These calculated values have been blurred a little, so none is exact.

Entry for Sr on Zr's site in monoclinic ZrO2 (P21/c) (remark: the host may rearrange around Sr_Zr(0)): approximate HSE06 metastable charge-state transition level (1-/0) under the CBM = about 4.12 eV.
Note on H in an interstitial position paired with an As-for-N substitution in gallium mononitride: metastable charge-state transition level (1-/0) under the CBM with approximate HSE06 is 0.84 eV.
The approximate HSE06 prediction for the metastable charge-state transition level (1+/2+) under the CBM of Ba on Hf's site next to N on O's site in monoclinic HfO2 (P21/c) is about 3.7 eV.
Approximate HSE06 predicts the metastable charge-state transition level (0/1+) under the CBM for Al on Zr's site next to Cl on O's site in monoclinic ZrO2 (P21/c) to be 4.86 eV.
For a system consisting of H in an interstitial position paired with a F-for-O substitution in zircon-type hafnium(IV) silicate (remark: some electrons of F_O–H_i(-4) may be the host's own), the approximate HSE06 metastable charge-state transition level (4-/3-) under the CBM is 0.6 eV.
The metastable charge-state transition level (1-/0) under the CBM obtained with approximate HSE06 for Hf on La's site next to Si on La's site in hexagonal La2O3 (P-3m1) (remark: the host may rearrange around Hf_La–Si_La(0)) is about 0.68 eV.
Note on P on Te's site next to P on Te's site in zinc-blende CdTe (F-43m) (remark: the host may rearrange around P_Te–P_Te(0); a lower state of P_Te–P_Te(+1) may be missing): metastable charge-state transition level (0/1+) under the CBM with approximate HSE06 is about 1.16 eV.
With the approximate HSE06 functional, the metastable charge-state transition level (1+/2+) under the CBM for P on a lattice site paired with As on a lattice site in carbon (Fd3̄m) works out to 1.92 eV.
Question: For a vacancy on the N sublattice paired with a B-for-Si substitution in β-trisilicon tetranitride, what is the metastable charge-state transition level (1+/2+) under the CBM in approximate HSE06? Answer: 3.99 eV.
At the approximate HSE06 level, the metastable charge-state transition level (1-/0) under the CBM for a La-for-Hf substitution paired with an Al-for-Hf substitution in monoclinic hafnium(IV) oxide (remark: the host may rearrange around Al_Hf–La_Hf(0)) is 3.84 eV.
For reference, the approximate HSE06 metastable charge-state transition level (2-/1-) under the CBM for a P-for-Si substitution paired with a C-for-N substitution in sinoite (disilicon dinitride oxide) is 1.65 eV.
